Rough figures, taken from calculations and perturbed at random

{"compound": "Hf0.5Zr0.5O2 in hafnia's polar orthorhombic form, with Hf and Zr in alternate (001) planes", "system": "F occupying one O site directly beside substitutional Sc on the Hf site", "method": "approximate HSE06", "transition level above valence band (0/-1) [eV]": 5.29}
{"compound": "α-Al2O3", "space_group": "R-3c", "system": "single N atom replacing O adjacent to one Cu atom in an interstitial position", "method": "approximate HSE06", "remark": "the host may rearrange around N_O–Cu_i(-2)", "energy of the 0/-2 transition above the valence band top [eV]": 7.31}
{"compound": "polar orthorhombic HfO2", "space_group": "Pca21", "system": "first-neighbour pair formed by Y on the Hf sublattice and substitutional Y on the Hf site", "method": "approximate HSE06", "(0/-2) level measured from the valence band maximum [eV]": 0.44}
{"compound": "Si2N2O", "space_group": "Cmc21", "system": "P on Si's site", "method": "approximate HSE06", "remark": "some electrons of P_Si(-3) may be the host's own", "position of the -1/-3 level above the VBM [eV]": 6.13}
{"compound": "4H-SiC", "system": "Cl_C-F_i complex", "method": "approximate HSE06", "remark": "at or just beyond a band edge in HSE06", "transition level above valence band (-1/-2) [eV]": 3.39}
{"compound": "bixbyite In2O3", "system": "Zn substituting for In and a single F interstitial on neighbouring sites", "method": "approximate HSE06", "remark": "Zn_In–F_i(0) can rearrange into a lower defect; the host may rearrange around Zn_In–F_i(0); Zn_In–F_i can rearrange into a lower defect", "0/-1 charge-state transition energy above the VBM [eV]": 0.69}
{"compound": "rutile GeO2", "system": "nearest-neighbour pair of a vacancy on the Ge sublattice and the V_O defect", "method": "approximate HSE06", "remark": "the host may rearrange around v_Ge–v_O(+1); v_Ge–v_O can rearrange into a lower defect", "transition level for +1/-1 relative to the VBM [eV]": 1.35}
{"compound": "hexagonal La2O3", "system": "N substituting for O next to Ge at a site normally held by La", "method": "approximate HSE06", "remark": "Ge_La–N_O(+8) may not be converged; Ge_La–N_O(+6) may not be converged", "transition level above valence band (+8/+6) [eV]": 0.73}
{"compound": "w-AlN", "system": "Y on the Al site next to a N interstitial", "method": "approximate HSE06", "energy of the +2/+1 transition above the valence band top [eV]": 1.13}
{"compound": "bixbyite Y2O3", "system": "Zr_Y substitution beside Si replacing an Y atom", "method": "approximate HSE06", "0/-1 charge-state transition energy above the VBM [eV]": 5.18}
{"compound": "diamond-cubic Ge", "space_group": "Fd-3m", "system": "carbon in place of one germanium atom next to a F_i interstitial", "method": "approximate HSE06", "+1/-1 charge-state transition energy above the VBM [eV]": -0.32}
{"compound": "β-Ga2O3", "system": "Li_Ga-Li_i complex", "method": "approximate HSE06", "remark": "the host may rearrange around Li_Ga–Li_i(+2)", "location of ε(+2/+1) above the valence band edge [eV]": 1.14}
{"compound": "crystalline InGaZnO4, with Ga and Zn ordered in rows", "system": "N at an O site paired with a V_Zn vacancy", "method": "approximate HSE06", "remark": "N_O–v_Zn(+3) can rearrange into a lower defect; the host may rearrange around N_O–v_Zn(+3); N_O–v_Zn(+2) can rearrange into a lower defect; the host may rearrange around N_O–v_Zn(+2); N_O–v_Zn can rearrange into a lower defect", "ε(+3/+2) above the valence band maximum [eV]": 1.49}
{"compound": "h-BN", "system": "C on the N site paired with a vacancy on the N site", "method": "approximate HSE06", "remark": "C_N–v_N(0) has rearranged away from the named sites", "+1/0 level, VBM-referenced [eV]": 0.96}
{"compound": "α-quartz SiO2", "system": "substitutional P on the Si sublattice beside P on the Si site", "method": "approximate HSE06", "remark": "the host may rearrange around P_Si–P_Si(0); the host may rearrange around P_Si–P_Si(-2)", "ε(0/-2) − E_V [eV]": 6.78}
{"compound": "Si-I", "system": "extra, interstitial Cl atom", "method": "approximate HSE06", "transition level above valence band (+1/0) [eV]": 0.98}
{"compound": "hafnon (HfSiO4)", "system": "P in place of one Si atom", "method": "approximate HSE06", "transition level above valence band (+1/-1) [eV]": 5.82}
{"compound": "wurtzite GaN", "system": "Be on Ga's site next to a vacancy of Ga", "method": "approximate HSE06", "remark": "Be_Ga–v_Ga(+1) can rearrange into a lower defect; the host may rearrange around Be_Ga–v_Ga(+1); Be_Ga–v_Ga(0) can rearrange into a lower defect; Be_Ga–v_Ga can rearrange into a lower defect", "+1/0 level relative to the VBM [eV]": 0.41}
{"compound": "wurtzite ZnO", "system": "Ag substituting for Zn and a single Li atom replacing Zn on neighbouring sites", "method": "approximate HSE06", "thermodynamic -1/-2 level above the valence band [eV]": 1.62}
{"compound": "cubic diamond (C)", "system": "substitutional Be on the C site and interstitial H side by side", "method": "approximate HSE06", "remark": "at or just beyond a band edge in HSE06", "E(+1/0) − E_VBM [eV]": -0.23}
{"compound": "rock-salt MgO", "system": "nearest-neighbour configuration of the H interstitial and a vacancy left by a missing O atom", "method": "approximate HSE06", "remark": "the atom fills the vacancy; at or just beyond a band edge in HSE06", "ε(+1/-1) above the valence band maximum [eV]": 6.05}
{"compound": "zinc-blende InP", "space_group": "F-43m", "system": "nearest-neighbour configuration of a vacancy left by a missing In atom and Zn at a site normally held by In", "method": "approximate HSE06", "remark": "Zn_In–v_In(0) can rearrange into a lower defect; the host may rearrange around Zn_In–v_In(0); Zn_In–v_In can rearrange into a lower defect", "0/-3 level relative to the VBM [eV]": 1.19}
{"compound": "β-Si3N4", "system": "C_N-O_N pair", "method": "approximate HSE06", "thermodynamic charge transition level (+1/0) from the valence band [eV]": 1.2}
{"compound": "zinc-blende ZnSe", "system": "zinc vacancy", "method": "approximate HSE06", "ε(0/-1) − E_V [eV]": 0.18}